crystal  space group  case  functional  remark  result
tetragonal MnGa(001)/hexagonal NbAu₂(112̄0) stack  -  -  ML-r²SCAN+rVV10  this method failed a lab check  work of separation W_sep 3.99 J/m^2
PbNb₂O₆  Pbcn  (010) face, from the bulk band edges  ML-HSE06  -  VBM depth below vacuum 7.21 eV
Zr₉Fe₈PbMn₈Bi  P3m1  -  ML-r²SCAN  -  estimated band gap 0.00 eV
WSeS  P6̄m2  F substitutional on Se (F_Se)  ML-HSE06  further charges may be stable  (+/0) charge transition level above the VBM 0.94 eV
Sr₃NiScO₆  C2/c  (001) face, from the bulk band edges  ML-HSE06  -  VBM depth below vacuum 5.47 eV
Al₂₂.₉Si₈.₈B₆.₅O₆₁.₈ glass  -  -  ML-r²SCAN with HSE06's shift  a learned potential made the glass; this method failed a lab check  estimated Tauc gap 6.25 eV
cubic LaNi₂(111)/hexagonal Be(101̄0) stack, lattice match 4  -  -  ML-r²SCAN+rVV10  this method failed a lab check  work of separation W_sep 2.89 J/m^2
Sr2ZnTiS5  Cmc21  -  ML-r²SCAN+rVV10  -  static relative permittivity 38.0
LiRhS2  P-3m1  (01-12) surface  ML-r²SCAN  -  surface formation energy 0.75 J/m^2
C4H8Br2CdO4Pb2  P-1  -  ML-r²SCAN+rVV10  -  estimated band gap 3.92 eV
SrCu9Al4  I4/mcm  -  ML-r²SCAN  -  resistivity ρ at 300 K 18.4 μΩ·cm
CdCuAs  P4/nmm  -  ML-r²SCAN  -  estimated band gap 0.00 eV
orthorhombic V₃B₄(001)/loellingite FeAs₂(101) stack, lattice match 2  -  -  ML-r²SCAN+rVV10  this method failed a lab check  work of separation W_sep 3.99 J/m^2
BiGaO₃  Pnma  (120) face  ML-r²SCAN+U  -  surface formation energy 0.77 J/m^2
Ba₃Au₂P₄  C2/m  -  ML-r²SCAN+rVV10  -  formation energy from the elements -0.98 eV/atom
La₃In₃MnSe₈  R3̄m  -  ML-r²SCAN+rVV10  -  estimated band gap 0.27 eV
RbSeF6  R-3m  -  ML-r²SCAN  -  hole effective mass mh* 17.1 m0
Chevrel-phase Mo₃Te₄(101̄1)/cubic VN(100) stack  -  -  ML-r²SCAN+rVV10  this method failed a lab check  work of separation W_sep 0.84 J/m^2
Ca₃Ga₂S₆  R3̄m  S/Ga site exchange, charge: 0  ML-r²SCAN+rVV10  -  energy cost of swapping two nearby atoms 3.31 eV
tetragonal AlGaAs₂(112) [zincblende (110)]/hexagonal MoSe₂(0001) heterojunction  -  -  ML-r²SCAN+rVV10 with HSE06 band edges  -  valence band offset ΔEv (positive if lower in MoSe₂) -0.12 eV
BaCaCdP₂  Cmc2₁  absolute temperature 300 K  ML-r²SCAN+rVV10  -  κ_lat without phonon-isotope scattering 2.51 W/(m K)
C₆H₁₀O₃N₂·H₂O  P1  (112̄) face  ML-r²SCAN  -  surface formation energy 0.23 J/m^2
tetragonal Rb₂CaH₄(001)/cubic PbTe(110) stack  -  -  ML-r²SCAN+rVV10  this method failed a lab check  work of separation W_sep 0.27 J/m^2
Ti₈AlZn₂GaC₄  P3m1  (112̄0) face  ML-RPBE  -  RPBE ΔE_ads(*Cl) -2.47 eV
SnS monolayer/Al(111) interface  -  -  ML-r²SCAN+rVV10 with HSE06 band edges  this method failed a lab check  n-type Schottky barrier height 0.84 eV
CaCdBe2Se4  I-42m  N on Se's site, in the growth that favours it most  ML-r²SCAN+rVV10 with HSE06 band edges  further charges may be stable  formation energy for EF in the middle of the band gap 2.00 eV
Au(001) in contact with Ca-terminated CaSnO₃(010) (orthorhombic perovskite structure)  -  -  ML-r²SCAN+rVV10 with HSE06 band edges  -  n-type Schottky barrier height 1.45 eV
Fe₁₃Cu₃  Amm2  (113) face  ML-RPBE  -  RPBE ΔE_ads(*O) -0.74 eV
trigonal Nd₂O₂Se(0001)/monoclinic LaNbO₄(221̄) heterojunction, lattice match 2  -  -  ML-r²SCAN+rVV10 with HSE06 band edges  4f levels left out  valence band offset ΔEv (positive if lower in LaNbO₄) 2.23 eV
RbSiIO₆  P3̄m1  -  ML-r²SCAN  -  formation energy from the elements -1.51 eV/atom
Ba0.5Pb0.5Hf0.5Ti0.5O3/NaNbO3 on Sr0.5Pb0.5SnO3(001)  -  -  an ML model of a dielectric-dependent hybrid with spin–orbit coupling  this method failed a lab check  conduction band offset ΔEc (positive if lower in Ba₀.₅Pb₀.₅Hf₀.₅Ti₀.₅O₃) -0.91 eV
Hf₃Co₈Ga  R3m  -  ML-r²SCAN, quasi-harmonic to first order  -  direction-averaged linear expansion coefficient αL(300 K) computed with the r2SCAN functional 10.6 ppm/°C